According to ML-HSE06 on a learned potential's paths, vacancy-mediated ruthenium self-diffusion in RuGe [#198] (path: the easiest) has a barrier height for migration of 2.8 eV.
At the ML-r²SCAN on a learned potential's paths level, vacancy-mediated boron self-diffusion in titanium diboride [#191] (path: the easiest) shows a barrier height for migration of 1.7 eV.
According to ML-r²SCAN on a learned potential's paths, vacancy-mediated lanthanum self-diffusion in La$_2$Te$_4$O$_{11}$ [#15] (ion charge: 3, path: the easiest) has a barrier height for migration of 1.9 eV.
According to ML-HSE06 on a learned potential's paths, Ra migration by the interstitial mechanism in RaGe4O9 [P321] (charge: 2, path: the easiest) has a barrier height for migration of 1.1 eV.
According to ML-r²SCAN on a learned potential's paths, Li$_{i}$ migration in Li$_5$Fe$_3$Sb$_2$O$_{10}$ [#1] (ion charge: 2, path: the easiest) has a barrier height for migration of 0.5 eV.
According to ML-HSE06 on a learned potential's paths, Ca migration by the vacancy mechanism in Ca2MnO4 [I41/acd] (charge: 2, path: the easiest) has a barrier height for migration of 1.5 eV.
At the ML-r²SCAN+rVV10 on a learned potential's paths level, vacancy-mediated fluorine self-diffusion in BiSnF$_5$ [#15] (ion charge: -1, path: the easiest) shows a barrier height for migration of 0.2 eV.
According to ML-r²SCAN on a learned potential's paths, Ca migration by the vacancy mechanism in Ca2Ta2O7 [Fd-3m] (charge: 2, path: the easiest) has a barrier height for migration of 2.1 eV.
According to ML-HSE06 on a learned potential's paths, S$_{i}$ migration in lutetium sulfide [#167] (path: the easiest) has a barrier height for migration of 0.6 eV.
At the ML-r²SCAN+U on a learned potential's paths level, Hf$_{i}$ migration in MnIn$_2$HfO$_6$ [#146] (ion charge: 2, path: the easiest) shows a barrier height for migration of 2.1 eV.
At the ML-HSE06 on a learned potential's paths level, vacancy-mediated gadolinium self-diffusion in gadolinium vanadate [#63] (ion charge: 3, path: the easiest) shows a barrier height for migration of 2.0 eV.
At the ML-r²SCAN on a learned potential's paths level, Ag$_{i}$ migration in ScAg [#221] (path: the easiest) shows a barrier height for migration of 0.2 eV.
At the ML-r²SCAN on a learned potential's paths level, vacancy-mediated aluminum self-diffusion in Mg$_2$NiIr$_5$Al$_2$ [#127] (path: the easiest) shows a barrier height for migration of 2.0 eV.
At the ML-r²SCAN on a learned potential's paths level, Cu$_{i}$ migration in Ce$_3$CuN [#221] (path: the easiest) shows a barrier height for migration of 0.4 eV.
At the ML-r²SCAN+rVV10 on a learned potential's paths level, vacancy-mediated bismuth self-diffusion in Ba$_2$Bi$_3$ [#71] (path: the easiest) shows a barrier height for migration of 0.4 eV.
At the ML-HSE06 on a learned potential's paths level, O migration by the interstitial mechanism in Ba2P2O7 [Amm2] (charge: 1, path: the easiest) shows a barrier height for migration of 0.6 eV.
According to ML-HSE06 on a learned potential's paths, H migration by the vacancy mechanism in H2O [Fm-3m] (charge: 1, path: the easiest) has a barrier height for migration of 0.3 eV.
According to ML-HSE06 on a learned potential's paths, vacancy-mediated oxygen self-diffusion in gallium oxide [#167] (ion charge: -2, path: the easiest) has a barrier height for migration of 1.4 eV.
According to ML-HSE06 on a learned potential's paths, Se$_{i}$ migration in BaZn$_2$HgSe$_4$ [#215] (path: the easiest) has a barrier height for migration of 0.4 eV.
According to ML-r²SCAN+rVV10 on a learned potential's paths, Pd migration by the vacancy mechanism in Pd2CrSe4 [P4122] (path: the easiest) has a barrier height for migration of 0.9 eV.
According to ML-r²SCAN on a learned potential's paths, vacancy-mediated strontium self-diffusion in Sr$_3$Sc$_2$O$_5$S [#123] (ion charge: 2, path: the easiest) has a barrier height for migration of 1.6 eV.
At the ML-r²SCAN on a learned potential's paths level, Ag migration by the interstitial mechanism in AgAlS2 [I-42d] (charge: 1, path: the easiest) shows a barrier height for migration of 0.1 eV.
At the ML-HSE06 on a learned potential's paths level, vacancy-mediated thallium self-diffusion in Tl$_3$NbO$_4$ [#217] (ion charge: 1, path: the easiest) shows a barrier height for migration of 0.2 eV.
According to ML-HSE06 on a learned potential's paths, Ni migration by the interstitial mechanism in Th3Ni4Sb4 [I-42m] (charge: 3, path: the easiest) has a barrier height for migration of 0.9 eV.
At the ML-r²SCAN+rVV10 on a learned potential's paths level, vacancy-mediated cadmium self-diffusion in ordered Zn$_{0.125}$Cd$_{0.875}$Te [#216] (ion charge: 2, path: the easiest) shows a barrier height for migration of 1.0 eV.
According to ML-r²SCAN+U on a learned potential's paths, O migration by the vacancy mechanism in PdMoO2 [R-3m] (path: the easiest) has a barrier height for migration of 2.7 eV.
At the ML-HSE06 on a learned potential's paths level, S$_{i}$ migration in GaMo$_4$S$_8$ [#160] (path: the easiest) shows a barrier height for migration of 0.6 eV.
At the ML-HSE06 on a learned potential's paths level, O migration by the vacancy mechanism in YAsO4 [P-1] (charge: -2, path: the easiest) shows a barrier height for migration of 0.7 eV.
At the ML-r²SCAN on a learned potential's paths level, Cd$_{i}$ migration in Cd$_2$OTe [#122] (ion charge: 2, path: the easiest) shows a barrier height for migration of 0.3 eV.
According to ML-HSE06 on a learned potential's paths, Sr migration by the vacancy mechanism in Sr5NbN5 [Pbcm] (charge: 2, path: the easiest) has a barrier height for migration of 1.0 eV.
At the ML-HSE06 on a learned potential's paths level, Ba migration by the vacancy mechanism in BaB2Se6 [C2/m] (charge: 1, path: the easiest) shows a barrier height for migration of 0.9 eV.
According to ML-r²SCAN on a learned potential's paths, vacancy-mediated germanium self-diffusion in GeV$_2$O$_6$ [#2] (ion charge: 2, path: the easiest) has a barrier height for migration of 1.7 eV.